Estimates, from a fitted model

For each compound: ML-estimated Debye temperature [kelvin]; ML-estimated enthalpy of formation ΔH_f [eV/atom]
intermetallic Sc2AlAg = 360 -0.43
intermetallic MgZr3 = 320 -0.06
intermetallic NbBi2 = 200 -0.11
manganese copper rhodium boride Mn2.61Cu0.05Rh5B2 = 360 -0.42
K3NdB6S12 = 240 -0.99
tetragonal chromium rhenium germanide Cr3Re2Ge3 (I4/mcm) = 380 -0.10
SbFe2 = 260 0.02
manganese iridium boride MnIr2B2 = 300 -0.32
Mo2H6PbCN2O10 = 260 -1.21
intermetallic HfZrRu = 260 -0.50
intermetallic LuGa10Ru2 = 310 -0.39
sodium copper arsenide NaCuAs = 250 -0.34
Cl3F3H8O3P = 220 -1.25
Cs3TaSe4 = 110 -1.34
intermetallic YBiFe = 230 -0.51
Mg3Co2 = 380 -0.04